{"compound": "ZrCr2 on an InGaAs2(001) substrate", "method": "ML-DFT (r2SCAN)", "interfacial energy σ [J/m^2]": -0.16}
{"compound": "HfNi2Si2 on β-Ga2O3(100)", "method": "ML-DFT (r2SCAN)", "interfacial energy σ [J/m^2]": -0.63}
{"compound": "AuPb3 on a CdS(000-1) substrate", "method": "ML-DFT (r2SCAN)", "interfacial energy σ [J/m^2]": 0.27}
{"compound": "PdCu3 on Ge(001)", "method": "ML-DFT (r2SCAN)", "interfacial energy σ [J/m^2]": 0.50}
{"compound": "Nb on an InGaP2(001) substrate", "method": "ML-DFT (r2SCAN)", "interfacial energy σ [J/m^2]": -0.70}
{"compound": "Hf on an AlN(000-1) substrate", "method": "ML-DFT (r2SCAN)", "interfacial energy σ [J/m^2]": 0.27}
{"compound": "Ti2AlN on a Ga2AsP(001) substrate", "method": "ML-DFT (r2SCAN)", "interfacial energy σ [J/m^2]": -0.47}
{"compound": "Sc2Sb on a 3C-SiC(110) substrate", "method": "ML-DFT (r2SCAN)", "interfacial energy σ [J/m^2]": 1.35}
{"compound": "Sc3CoC4 on a Si(111) substrate, with interfacial Se", "method": "ML-DFT (r2SCAN)", "interfacial energy σ [J/m^2]": -0.02}
{"compound": "RuO2 on an AlAs(001) substrate", "method": "ML-DFT (r2SCAN)", "interfacial energy σ [J/m^2]": -4.29}
{"compound": "ZrIr2 on a CdTe(001) substrate", "method": "ML-DFT (r2SCAN)", "interfacial energy σ [J/m^2]": 0.90}
{"compound": "ScSe on a ZnTe(110) substrate", "method": "ML-DFT (r2SCAN)", "interfacial energy σ [J/m^2]": -0.08}
{"compound": "PtGe2 on a diamond(111) substrate", "method": "ML-DFT (r2SCAN)", "interfacial energy σ [J/m^2]": 3.51}
{"compound": "ZrPt3 on a c-BN(001) substrate", "method": "ML-DFT (r2SCAN)", "interfacial energy σ [J/m^2]": 4.10}
{"compound": "PdSn4 on an AlGaN2(000-1) substrate", "method": "ML-DFT (r2SCAN)", "interfacial energy σ [J/m^2]": 1.71}
{"compound": "CaSi on an AlGaN2(0001) substrate", "method": "ML-DFT (r2SCAN)", "interfacial energy σ [J/m^2]": 0.96}